Rough figures, taken from calculations and perturbed at random

Within approximate HSE06, the F_O-N_O complex in theta-Al2O3 is found to have a binding energy (positive if they attract) (F_O(+1) + N_O(0) → F_O–N_O(+1)) of -0.09 eV.
Mg on Zr's site next to Ta on Zr's site in monoclinic ZrO2 was studied in approximate HSE06, where its binding energy (attraction positive) for Mg_Zr(-2) + Ta_Zr(+1) → Mg_Zr–Ta_Zr(-1) equals 0.43 eV.
Within approximate HSE06, Ca at a site normally held by Ga with the Mg_Ga substitutional defect as its nearest neighbour in β-Ga2O3 is found to have an equilibrium binding energy at mid-gap of -0.41 eV.
The N_O-Si_Hf pair in monoclinic HfO2 (space group P21/c) was studied in approximate HSE06, where its binding energy associated with N_O(+2) + Si_Hf(0) → N_O–Si_Hf(+2) equals 2.06 eV.